Machine-learning estimates, not calculations

compound & method & remark & work of separation [J m-2] \\
\hline
TaBO$_4$(110) (I4$_1$/amd) on a SrAgP(10$\bar{1}$0) (P6$_3$/mmc) substrate & ML-r2SCAN+rVV10 & - & 0.66 \\
I4/m Hf5Te4(110) on P4/nmm CuMnAs(100) & ML-r2SCAN+rVV10 & - & 1.34 \\
Fm-3m LaSb(100) on Fm-3m CeO2(111) & ML-r2SCAN+rVV10 & this method failed a lab check: work of separation & 1.09 \\
Co(110) (Fm$\bar{3}$m) on a GaF$_3$(01$\bar{1}$2) (R$\bar{3}$c) substrate & ML-r2SCAN+rVV10 & this method failed a lab check: work of separation & 0.84 \\
SrSn(001) (Cmcm) on a ZrPtGe(101) (Pnma) substrate & ML-r2SCAN+rVV10 & - & 1.75 \\
I4/mmm In(110) on Fd-3m Ge(100) & ML-r2SCAN+rVV10 & this method failed a lab check: work of separation & 1.36 \\
Mg(10$\bar{1}$1) (P6$_3$/mmc) on a SrBi$_2$O$_4$(100) (C2/m) substrate & ML-r2SCAN+rVV10 & this method failed a lab check: work of separation & 0.43 \\
CuGaO$_2$(01$\bar{1}$2) (R$\bar{3}$m) on an InGaP$_2$(100) (P$\bar{4}$m2) [zincblende (110)] substrate & ML-r2SCAN+rVV10 & - & 0.55 \\
Ir(110) (Fm$\bar{3}$m) on a Rh$_2$P(110) (Fm$\bar{3}$m) substrate & ML-r2SCAN+rVV10 & - & 4.71 \\
LuIr$_2$(110) (Fd$\bar{3}$m) on a TmIn$_3$(110) (Pm$\bar{3}$m) substrate & ML-r2SCAN+rVV10 & - & 3.43 \\
SiTe$_2$(10$\bar{1}$0) (P$\bar{3}$m1) on a RbHoO$_2$(10$\bar{1}$4) (R$\bar{3}$m) substrate & ML-r2SCAN+rVV10 & this method failed a lab check: work of separation & 0.34 \\
SrWO$_4$(101) (I4$_1$/a) on a RbBr(100) (Fm$\bar{3}$m) substrate & ML-r2SCAN+rVV10 & - & 0.42 \\
Cu(100) (Fm$\bar{3}$m) on a Ni$_3$Ge(111) (Pm$\bar{3}$m) substrate & ML-r2SCAN+rVV10 & - & 3.43 \\
Pd$_7$Se$_2$(001) (P2$_1$/c) on a HfH$_2$(101) (I4/mmm) substrate & ML-r2SCAN+rVV10 & - & 2.62 \\
NaF(100) (Fm$\bar{3}$m) on a BaTiF$_6$(11$\bar{2}$0) (R$\bar{3}$m) substrate & ML-r2SCAN+rVV10 & - & 0.3 \\
Pm-3m BaSnO3(110) on Ima2 Ba2In2O5(100) & ML-r2SCAN+rVV10 & - & 2.32 \\